Mo2Hf3N3 (space group #139) | ML-r²SCAN | bulk modulus: 272 GPa
Zn2CuCa3 (space group #123) | ML-r²SCAN | bulk modulus: 37.9 GPa
Al2U (space group #191) | ML-PBEsol | bulk modulus: 97 GPa
ZnCdBi4O8 (space group P21/c) | ML-r²SCAN | bulk modulus: 50.6 GPa
Nb5Hf (space group #65) | ML-r²SCAN | bulk modulus: 158 GPa
RhCuCoTh3 (space group #166) | ML-r²SCAN | bulk modulus: 96 GPa
Mn5Ge3 (space group #63) | ML-r²SCAN | bulk modulus: 87 GPa
Bi16MnMg7La16 (space group #1) | ML-r²SCAN+rVV10 | bulk modulus: 49.0 GPa